# Estimates from a network trained on simulations for possibly hypothetical materials (not first-principles results)

With ML-r2SCAN+SOC, we obtain for Bi2AgSe3F (P2_1/m) an Eg (r2SCAN+SOC) of 0.50 eV. Calculations on H4SeS2O2 (P1) with ML-r2SCAN+SOC yield an Eg (r2SCAN+SOC) of 2.68 eV. With ML-r2SCAN+SOC, we obtain for Ag2CsK3As2 (Pm) an Eg (r2SCAN+SOC) of 1.35 eV. With ML-r2SCAN+SOC, we obtain for NbNa2CsO4 (I-42m) an Eg (r2SCAN+SOC) of 4.80 eV. Calculations on Ba2CaO2As2H6I2 (P-1) with ML-r2SCAN+SOC yield an Eg (r2SCAN+SOC) of 3.16 eV. Calculations on lanthanum(III) iodide (P6_3/m) with ML-r2SCAN+SOC yield an Eg (r2SCAN+SOC) of 2.41 eV. With ML-r2SCAN+SOC, we obtain for PaKS3 (Pm-3m) an Eg (r2SCAN+SOC) of 1.22 eV. With ML-r2SCAN+SOC, we obtain for La4CaSrSe8 (R3m) an Eg (r2SCAN+SOC) of 2.55 eV. Calculations on In2Ba3P4 (C2/c) with ML-r2SCAN+SOC yield an Eg (r2SCAN+SOC) of 1.48 eV. With ML-r2SCAN+SOC, we obtain for C8H16CdN4O9S2 (P-1) an Eg (r2SCAN+SOC) of 3.48 eV. Calculations on Sr2GaAlSe5 (Cmc21) with ML-r2SCAN+SOC yield an Eg (r2SCAN+SOC) of 1.71 eV. Calculations on TaYGdO5 (Cm) with ML-r2SCAN+SOC yield an Eg (r2SCAN+SOC) of 0.87 eV. Calculations on Na2SnW3O12 (C2) with ML-r2SCAN+SOC yield an Eg (r2SCAN+SOC) of 3.38 eV. Calculations on FrIF6 (R-3) with ML-r2SCAN+SOC yield an Eg (r2SCAN+SOC) of 4.00 eV. With ML-r2SCAN+SOC, we obtain for ThCaH6 (R-3) an Eg (r2SCAN+SOC) of 2.23 eV. With ML-r2SCAN+SOC, we obtain for ZnSr3Hf4O12 (I4mm) an Eg (r2SCAN+SOC) of 4.10 eV. With ML-r2SCAN+SOC, we obtain for RbCs2Ge2F7 (C2/m) an Eg (r2SCAN+SOC) of 4.07 eV. With ML-r2SCAN+SOC, we obtain for YCoS3 (Pnma) an Eg (r2SCAN+SOC) of 0.39 eV. Calculations on TaScRaBaO6 (P-1) with ML-r2SCAN+SOC yield an Eg (r2SCAN+SOC) of 3.58 eV. Calculations on VLi7O6 (R3) with ML-r2SCAN+SOC yield an Eg (r2SCAN+SOC) of 2.75 eV. With ML-r2SCAN+SOC, we obtain for ammonium hexachloroplatinate(IV) (Fm-3m) an Eg (r2SCAN+SOC) of 1.83 eV. With ML-r2SCAN+SOC, we obtain for NbCsBAsO6 (Pna2_1) an Eg (r2SCAN+SOC) of 3.61 eV. With ML-r2SCAN+SOC, we obtain for Zn4SO3 (P-43m) an Eg (r2SCAN+SOC) of 1.33 eV. Calculations on InK5F8 (C2/m) with ML-r2SCAN+SOC yield an Eg (r2SCAN+SOC) of 5.95 eV.